Estimated by a model fitted to DFT

Crystal	Symmetry	System	Functional	Remark	Double acceptor level (-2/-1) below E_c [eV]
monoclinic ZrO₂	P2₁/c	Cu interstitial defect neighboring a Fe interstitial defect (Cuᵢ–Feᵢ)	ML-HSE06	shallow levels aren't counted	0.04